| compound | space group | theory | static relative permittivity |
|---|---|---|---|
| LuScAl2O6 | Pmn21 | ML-r²SCANh | 17.1 |
| Al3O4(OH) | C2 | ML-r2SCAN | 9.8 |
| Zn2C4O4N4 | P-1, no. 2 | ML-r2SCAN | 5.55 |
| Li2Co2I3BrF2 | P-1 | ML-r²SCAN+U and HSE06 | 7.2 |
| HfCu2O4 | P4_122, no. 91 | ML-HSE06 | 13.9 |
| KRb2B3O6 | P21/c | ML-r2SCAN | 6.20 |
| SrY2O4 (strontium yttrium oxide) | Fd-3m, no. 227 | ML-r2SCAN | 12.8 |
| MgSi3Pd2F18 | R3m, no. 160 | ML-r²SCAN0 | 4.21 |